Estimates, from a fitted model

Columns: ML-estimated bandgap [eV]; ML-estimated atomic volume [Å³]
KCu2Cl3 = 3.98 23.7
CsNa(PS₄)₂ = 2.90 26.9
AgCrZrSe₄ = 0.74 22.6
InCu₀.₂₆Ag₀.₇₄Te₂ = 0.93 31.9
Li2Ge3Sb2S10 = 2.26 23.1
Al₀.₃Mn₀.₇N = 1.29 10.30
NaNdNb4O12 = 3.55 12.53
Ag0.0025Cu0.0475TiS2 (Fd-3m) = 0.46 19.24
Ag₁₀Pd₂AsS₅Cl₉ = 1.49 22.2
Ce₀.₆La₀.₄N₀.₉₄ = 0.94 17.16
tetragonal CeV₂InO₈ (I4₁/amd) = 2.04 13.90
Al₀.₈₆Ga₀.₁₄Sb₀.₂₄As₀.₇₆ = 1.73 24.1
GaAs₀.₇₂Bi₀.₂₈ = 0.43 24.7
BaNaInS₃ = 3.16 26.3
BaMg₃C₄O₁₂ = 6.64 10.76
LiAl5S8 = 3.73 18.30
K₃Zr₂As₅S₁₈ = 2.20 25.2
KGdO₂ = 5.28 16.69
Al2In2RhSeF13 = 2.87 13.84
Cs₄GeO₄ = 3.90 24.4
SmHo₃S₆ = 2.23 22.6
KZnSiO₃F = 6.32 14.45
SrGd2Se4O12 = 4.71 15.08
SrSm₂Ti₂ZnO₉ = 3.48 12.29
ScCuTe₂ = 0.54 25.3
Sr₃Nb₆Ge₄O₂₆ = 3.65 13.58
CeMoN₃ = 0.98 12.39
La₀.₉₇Y₀.₀₃Cd₃P₃ = 0.72 23.9
NiAg2F4 (Pbam) = 3.52 12.89
GaHoF₄ = 4.81 14.76
La₂Ti₄VNiO₁₃ = 1.80 11.20
Ca0.83La2.17Te4 = 1.11 32.2